1. amorphous Si73Hf27 oxynitride with 11% N: ML-r²SCAN+rVV10 (remark: a learned potential made the glass) E-modulus 89 GPa
2. WIr3 on InAlP2(001): ML-DFT (r2SCAN) interface energy per unit area 1.1 J/m2